ML estimates:

[ML-r2SCAN with HSE06's shift] amorphous Hf59Zr24Ti12W5 oxide (remark: a learned potential made the glass; this method failed a lab check): predicted Tauc optical gap = 4.26 eV
[ML-r2SCAN+rVV10 with HSE06 band edges] KInTe2(211) [I4/mcm] covered by CdSe(100) [F-43m]: VBO (CdSe − KInTe2) = -0.20 eV